Estimates, from a fitted model

For each compound: ML-estimated highest Raman-active frequency [cm-1]; ML-estimated Debye θ [kelvins]; ML-estimated average atomic volume [Å³/atom]; ML-estimated formation enthalpy [eV/atom]; ML-estimated thermal conductivity [W/(m K)]
CoMn₂H₂₀N₂O₆F₈ = 2784 390 8.76 -1.39 1.60
Sc₅YCa₂P₈O₃₁ = 1165 587 12.65 -3.23 3.78
MoMnFeO₇ = 925 347 14.35 -1.76 2.88
FeRbAsHO₅ = 1753 352 13.57 -1.63 2.46
Li₄ErAl₃O₈ = 833 608 10.62 -3.10 3.13
Zn₂Si₂MoSO₁₁ = 1220 375 13.53 -2.17 2.32
Co₃Tc₃Zn₂Ni₂F₂₆ = 677 362 12.34 -2.34 1.65
Y2S5O13 = 1185 274 15.44 -2.04 2.30